Surrogate-model predictions

{"compound": "rhombohedral LaAlO3", "space_group": "R-3c", "system": "nearest-neighbor pair of an extra, interstitial nitrogen atom and substitutional tantalum on the aluminum sublattice", "method": "ML-estimated HSE06", "remark": "shallow levels aren't counted", "energy of the +4/+3 transition above the valence band top [eV]": 0.93}
{"compound": "zinc-blende BAs", "system": "Ge_i, q = 0", "method": "ML-predicted HSE06", "migration barrier [eV]": 1.32}
{"compound": "polar orthorhombic HfO2", "system": "B on Hf's site next to I on O's site", "method": "estimated HSE06", "remark": "shallow levels aren't counted", "+2/0 ionization level above the VBM [eV]": 1.53}
{"compound": "crystalline InGaZnO4, with Ga and Zn ordered in rows", "system": "complex of the Ag-on-Zn substitution and one Lu atom in place of a host In atom at nearest-neighbour separation", "method": "ML-HSE06", "remark": "shallow levels aren't counted", "energy of the 0/-1 transition above the valence band top [eV]": 0.96}
{"compound": "wurtzite AlN", "system": "complex of Sr on the Al site and Y substituting for Al", "method": "ML-estimated HSE06", "remark": "shallow levels aren't counted", "thermodynamic charge transition level (+2/+1) from the valence band [eV]": 0.04}
{"compound": "quartz-type GeO2", "system": "Na on Ge's site next to Zr on Ge's site", "method": "surrogate HSE06", "remark": "shallow levels aren't counted", "thermodynamic charge transition level (-2/-3) from the valence band [eV]": 3.53}
{"compound": "alpha-quartz SiO2", "system": "Na occupying one Si site adjacent to B at a site normally held by Si", "method": "ML-estimated HSE06", "remark": "shallow levels aren't counted", "0/-1 level below the conduction band minimum [eV]": 5.53}
{"compound": "c-BN", "system": "C on the N sublattice and the Mn_B substitutional defect side by side", "method": "surrogate HSE06", "remark": "shallow levels aren't counted", "location of ε(0/-1) above the valence band edge [eV]": 3.09}